- ZnS(110) covered by YSe: ML-DFT-r2SCAN interface energy -0.9 J/m²
- AlGaAs₂(001) covered by RhPb: ML-DFT-r2SCAN interface energy 0.6 J/m²
- CdTe(001) covered by VPd₃: ML-DFT-r2SCAN interface energy 0.5 J/m²
- diamond(001) covered by Hf₂Ga: ML-DFT-r2SCAN interface energy 2.9 J/m²